## a-(Ta2O5)0.527(SnO2)0.366(CaO)0.107
ML-r²SCAN results
remark: a learned potential made the glass
static relative permittivity ε_r: 16.8

## a-(SiO2)0.758(CaO)0.189(P2O5)0.053
ML-r²SCAN results
remark: a learned potential made the glass
static relative permittivity ε_r: 5.35

## a-(SiO2)0.81(B2O3)0.095(Al2O3)0.095
ML-r²SCAN results
remark: a learned potential made the glass
static relative permittivity ε_r: 4.07

## a-Ga15W14Te50S21 (at.%)
ML-r²SCAN results
remark: a learned potential made the glass
static relative permittivity ε_r: 19.3

## amorphous Si86Ba14 oxynitride with 66% N
ML-r²SCAN results
remark: a learned potential made the glass
static relative permittivity ε_r: 8.8

## amorphous Si82Ba10Al8 oxynitride with 40% N
ML-r²SCAN results
remark: a learned potential made the glass
static relative permittivity ε_r: 7.31

## a-Ge22Se41S37 (at.%)
ML-r²SCAN results
remark: a learned potential made the glass
static relative permittivity ε_r: 6.41

## amorphous Si83Hf17 oxide
ML-r²SCAN results
remark: a learned potential made the glass
static relative permittivity ε_r: 5.04

## a-Te90La10
ML-r²SCAN results
remark: a learned potential made the glass
static relative permittivity ε_r: 36.8

## amorphous Al68Hf22Zr10 oxynitride with 50% N
ML-r²SCAN results
remark: a learned potential made the glass
static relative permittivity ε_r: 14.5

## a-(TiO2)0.63(ZnO)0.37
ML-r²SCAN results
remark: a learned potential made the glass
static relative permittivity ε_r: 25.6

## amorphous In64Si18Zn9Sn9 oxide
ML-r²SCAN results
remark: a learned potential made the glass
static relative permittivity ε_r: 13.5